# Predictions of a model fitted to DFT for materials that may not exist

compound & symmetry & case & method & remark & result \\
\hline
Bi0.5La0.5InO3/BiAlO3 heterostructure, coherently strained to (001)-oriented LaInO3 & - & - & an ML model of a dielectric-dependent hybrid + spin-orbit coupling & this method failed a lab check & VBO (La0.5Bi0.5InO3 − BiAlO3) -0.03 eV \\
As1 F1 O4 Th1 & C2/m & - & ML-r²SCAN & - & hole eff. mass 4.2 mₑ \\
Ir3 Sc1(221) surface & Pm-3m & - & ML-r²SCAN & - & work function φ 4.33 eV \\
a-C72Si16H8N4 (mass density 1.980 g cm⁻³) & - & - & ML-r²SCAN+rVV10 & a learned potential made the glass & elastic modulus (E) 150 GPa \\
Ca2IrGeC & P4/mmm & - & ML-r²SCAN & - & modulus of rigidity 47.7 GPa \\
Ga5 La2 Pd4 & Fmmm & - & ML-r²SCAN & - & plasma frequency ωp 3.58 eV \\
Al1 Hf8 & I4/mmm & - & ML-r²SCAN+D4 & - & formation enthalpy -0.05 eV atom⁻¹ \\
Am1 K1 S4 & P4/nbm & temp. 300 K & ML-r²SCAN+rVV10 & - & lattice thermal conductivity without isotope scattering 2.88 W m-1 K-1 \\
Bi (0001)–PbI2 monolayer interface & - & - & ML-r²SCAN+rVV10 & - & unrelaxed separation energy per unit area 0.21 J m⁻² \\
Ge1 Ni3 Si5(221) surface & Cmce & - & ML-r²SCAN & - & work function φ 4.82 eV \\
a-Si0.43Sc0.33Sr0.24O0.814N0.521 & - & - & ML-r²SCAN & a learned potential made the glass & predicted band gap Eg including band-tail states 3.03 eV \\
CuC2NH2Cl(10-1) surface & P-1 & from the bulk band edges & ML-r²SCAN+rVV10 & - & ionization potential 4.77 eV \\